{"compound": "RbAg2TbP2O8", "space_group": "No. 164", "system": "(10-12) facet, from the bulk band edges", "method": "ML-r2SCAN", "remark": "4f levels left out", "ionization potential [eV]": 6.21}
{"compound": "Ca3MgTe4", "space_group": "Pm-3m", "system": "(100) surface, from the bulk band edges", "method": "ML-r²SCAN+rVV10", "ionization potential [eV]": 4.54}
{"compound": "SbH5C2N9", "space_group": "No. 2", "system": "(10-2) facet, from the bulk band edges", "method": "ML-HSE06", "ionization potential [eV]": 6.36}
{"compound": "Fr2CdTe2", "space_group": "Ibam", "system": "(121) surface, from the bulk band edges", "method": "ML-HSE06", "ionization potential [eV]": 4.17}
{"compound": "Ba2BiTaO6", "space_group": "No. 225", "system": "(110) facet, from the bulk band edges", "method": "ML-HSE06", "ionization potential [eV]": 5.51}
{"compound": "Ba2LaSbO6", "space_group": "No. 201", "system": "(110) facet, from the bulk band edges", "method": "ML-r2SCAN", "ionization potential [eV]": 5.00}
{"compound": "CuGeO3", "space_group": "No. 148", "system": "(10-14) facet, from the bulk band edges", "method": "ML-HSE06", "ionization potential [eV]": 8.41}
{"compound": "Rb3AuO", "space_group": "No. 221", "system": "(110) facet, from the bulk band edges", "method": "ML-HSE06", "ionization potential [eV]": 2.46}
{"compound": "GaAl3As4", "space_group": "R3m", "system": "(01-18) surface, from the bulk band edges", "method": "ML-HSE06", "ionization potential [eV]": 5.63}
{"compound": "SrAl2S4", "space_group": "No. 66", "system": "(132) facet, from the bulk band edges", "method": "ML-HSE06", "ionization potential [eV]": 6.92}
{"compound": "Mn2As2O7", "space_group": "C2/c", "system": "(100) surface, from the bulk band edges", "method": "ML-r2SCAN", "ionization potential [eV]": 6.10}
{"compound": "Bi2O2S", "space_group": "No. 164", "system": "(10-14) facet, from the bulk band edges", "method": "ML-HSE06", "ionization potential [eV]": 5.36}
{"compound": "C24H28Sm2O26", "space_group": "No. 2", "system": "(001) facet, from the bulk band edges", "method": "ML-HSE06", "remark": "4f levels left out", "ionization potential [eV]": 6.73}
{"compound": "FeAl24B7N32", "space_group": "No. 1", "system": "(1-10) facet, from the bulk band edges", "method": "ML-r2SCAN", "ionization potential [eV]": 5.26}
{"compound": "SrGeS3", "space_group": "P21/c", "system": "(10-1) surface, from the bulk band edges", "method": "ML-r²SCAN+rVV10", "ionization potential [eV]": 5.66}
{"compound": "Ba4Ti3O10", "space_group": "No. 139", "system": "(107) facet, from the bulk band edges", "method": "ML-HSE06", "ionization potential [eV]": 5.84}
{"compound": "Hg2Cd2ZnSe5", "space_group": "No. 5", "system": "(210) facet, from the bulk band edges", "method": "ML-HSE06", "ionization potential [eV]": 5.98}
{"compound": "SrCoOS", "space_group": "No. 63", "system": "(130) facet, from the bulk band edges", "method": "ML-HSE06", "ionization potential [eV]": 4.91}
{"compound": "InAuF6", "space_group": "No. 2", "system": "(-212) facet, from the bulk band edges", "method": "ML-HSE06", "ionization potential [eV]": 10.64}
{"compound": "LiSbAt4", "space_group": "C2/m", "system": "(100) surface, from the bulk band edges", "method": "ML-r2SCAN", "ionization potential [eV]": 5.59}
{"compound": "Li2CdGeSe4", "space_group": "I-42m", "system": "(001) surface, from the bulk band edges", "method": "ML-HSE06", "ionization potential [eV]": 5.46}
{"compound": "H7C8N3O3", "space_group": "No. 51", "system": "(001) facet, from the bulk band edges", "method": "ML-r²SCAN+rVV10", "ionization potential [eV]": 5.68}
{"compound": "ScAs3Se6", "space_group": "No. 11", "system": "(10-1) facet, from the bulk band edges", "method": "ML-HSE06", "ionization potential [eV]": 5.09}
{"compound": "In3AlO6", "space_group": "No. 148", "system": "(10-11) facet, from the bulk band edges", "method": "ML-HSE06", "ionization potential [eV]": 7.33}
{"compound": "LaCoO3", "space_group": "No. 167", "system": "(10-14) facet, from the bulk band edges", "method": "ML-r2SCAN", "ionization potential [eV]": 5.90}
{"compound": "InSb3S6", "space_group": "No. 160", "system": "(11-23) facet, from the bulk band edges", "method": "ML-HSE06", "ionization potential [eV]": 5.58}
{"compound": "CrPF6", "space_group": "No. 139", "system": "(001) facet, from the bulk band edges", "method": "ML-HSE06", "ionization potential [eV]": 7.12}
{"compound": "NiHfF6", "space_group": "No. 225", "system": "(210) facet, from the bulk band edges", "method": "ML-r2SCAN", "ionization potential [eV]": 8.88}
{"compound": "Ga2GeTe", "space_group": "I-42d", "system": "(102) surface, from the bulk band edges", "method": "ML-r²SCAN+rVV10", "ionization potential [eV]": 4.80}
{"compound": "GaAlSb2", "space_group": "No. 122", "system": "(102) facet, from the bulk band edges", "method": "ML-HSE06", "ionization potential [eV]": 4.98}
{"compound": "La3CoSbS7", "space_group": "No. 173", "system": "(10-10) facet, from the bulk band edges", "method": "ML-r2SCAN", "ionization potential [eV]": 4.82}
{"compound": "BaZn3O4", "space_group": "P21/m", "system": "(100) surface, from the bulk band edges", "method": "ML-r2SCAN", "ionization potential [eV]": 4.24}